Crystal, Space group, System, Method, Formation enthalpy [eV]
Mn18AlGa3Co6Rh20, Cmmm, "neutral rhodium monovacancy, Rh-rich", ML-DFT (r2SCAN), 1.47
BaPdCd4, Pm-3m, "neutral Cd vacancy, Cd-rich", ML-DFT (r2SCAN), 0.80